Surrogate-model predictions

LaAlO3, diffusing Se interstitials in charge state +2, rhombohedral by ML-HSE06 → rate-limiting migration barrier 1.65 eV